Machine-learning estimates, not calculations

Task: estimate the ML-estimated HSE06 result for substitutional K on the B sublattice paired with an extra, interstitial H atom in cubic BAs.
Answer: fixed-charge binding energy for K_B(-1) + H_i(0) → K_B–H_i(-1) 1.63 eV

Task: estimate the ML-HSE06 result for the first-neighbour pair formed by Al occupying one Ti site and the Mg_Sr substitutional defect in tetragonal SrTiO3 (remark: shallow levels aren't counted).
Answer: transition level above valence band (+1/-1) 0.45 eV

Q: What does surrogate HSE06 give for Zn at an interstitial site as a nearest neighbour of La substituting for Zn in wurtzite ZnO?
A: The binding energy for La_Zn(+1) + Zn_i(+2) + 2 e⁻ → La_Zn–Zn_i(+1) is -0.3 eV.

Task: estimate the estimated HSE06 result for a V_O vacancy beside Na at a Ge site in alpha-quartz GeO2 (space group P3121).
Answer: binding energy with the Fermi level at the conduction band's bottom 1.02 eV

Task: estimate the ML-estimated HSE06 result for a nearest-neighbor pair of Ta on the Ga site and Li substituting for Ga in beta-Ga2O3 (space group C2/m).
Answer: binding energy with the Fermi level at the host's own trapped hole's level -0.24 eV

Q: What does ML-predicted HSE06 give for a nearest-neighbor pair of an extra, interstitial Li atom and a F_O substitution in alpha-quartz SiO2 (space group P3221)?
A: The binding energy with the Fermi level at mid-gap is -0.82 eV.

Task: estimate the ML-predicted HSE06 result for the F_O substitutional defect immediately neighbouring Ba substituting for Al in α-Al2O3 (space group R-3c).
Answer: binding energy (positive if they attract) (Ba_Al(+1) + F_O(+1) → Ba_Al–F_O(+2)) 0.56 eV

Q: What does ML-estimated HSE06 give for the O_i defect adjacent to B at a site normally held by Zr in HfZrO4 (space group Pc) (an ordered alloy) (remark: shallow levels aren't counted)?
A: The (0/-1) level measured from the valence band maximum is 1.54 eV.

Task: estimate the surrogate HSE06 result for the nearest-neighbour pair of As on the O sublattice and Y substituting for Zr in monoclinic ZrO2 (remark: shallow levels aren't counted).
Answer: thermodynamic charge transition level (+4/+2) from the valence band 2.03 eV

Q: What does ML-HSE06 give for a silicon vacancy next to interstitial carbon in silicon?
A: The binding energy of the neutral pair is 3.23 eV.

Task: estimate the ML-predicted HSE06 result for In substituting for Si next to Sn on the C site in 3C-SiC (remark: shallow levels aren't counted).
Answer: energy of the 0/-1 transition below the conduction band bottom 0.66 eV

Q: What does ML-predicted HSE06 give for interstitial Cr next to interstitial Si in zircon, ZrSiO4?
A: The binding energy (positive if they attract) (Fermi level at mid-gap) is -0.29 eV.

Task: estimate the ML-HSE06 result for substitutional K on the Ga site next to the P_In substitutional defect in crystalline InGaZnO4, with Ga and Zn ordered in rows (remark: shallow levels aren't counted).
Answer: +1/0 level relative to the VBM 0.88 eV

Task: estimate the ML-estimated HSE06 result for the V_Mg-V_Mg pair in rock-salt MgO.
Answer: charge-conserving binding energy for v_Mg(-1) + v_Mg(0) → v_Mg–v_Mg(-1) 1.45 eV

Q: What does surrogate HSE06 give for the first-neighbour pair formed by S at a site normally held by Ge and the C interstitial in germanium (remark: shallow levels aren't counted)?
A: The transition level above valence band (+1/0) is 0.01 eV.

Task: estimate the ML-predicted HSE06 result for Ga on In's site next to Te on O's site in bixbyite In2O3 (remark: shallow levels aren't counted).
Answer: position of the +4/+2 level above the VBM 0.89 eV

Task: estimate the ML-estimated HSE06 result for the +3 state of In interstitial in HfO2 (space group P21/c) (monoclinic).
Answer: diffusion barrier 2.36 eV

Q: What does surrogate HSE06 give for one C atom in an interstitial position in the first coordination shell of the F interstitial in zinc-blende SiGe (space group F-43m) (an ordered alloy) (remark: shallow levels aren't counted)?
A: The thermodynamic +1/0 level above the valence band is 0.4 eV.

Task: estimate the surrogate HSE06 result for F on O's site next to Ga on Y's site in bixbyite Y2O3.
Answer: binding energy (positive if they attract) (between neutral defects) 0.8 eV

Q: What does ML-estimated r2SCAN give for interstitial Mn atoms in the +2 charge state in AlN (space group P63mc) (wurtzite)?
A: The migration barrier is 1.97 eV.

Task: estimate the surrogate r2SCAN result for Br_i^+1 in ZnSe (zinc-blende).
Answer: activation energy for migration 0.58 eV

Q: What does ML-HSE06 give for the Al-on-Mo substitution adjacent to one Nb atom in place of a host Mo atom in 2H-MoS2 (space group P63/mmc)?
A: The binding energy (positive if they attract) (Al_Mo(-1) + Nb_Mo(-1) + h⁺ → Al_Mo–Nb_Mo(-1)) is -0.09 eV.

Q: What does estimated HSE06 give for C at a site normally held by O paired with interstitial C at nearest-neighbour distance in wurtzite BeO (remark: shallow levels aren't counted)?
A: The transition level for +2/+1 relative to the VBM is 3.25 eV.

Task: estimate the ML-predicted HSE06 result for the Ba_Ga-V_Ga complex in zinc-blende GaAs.
Answer: neutral complex dissociation energy 1.68 eV